# Output of a DFT surrogate for known or invented materials (not simulated directly)

[ML-r2SCAN] Mg3Al5 (space group #194): estimated band gap = 0.00 eV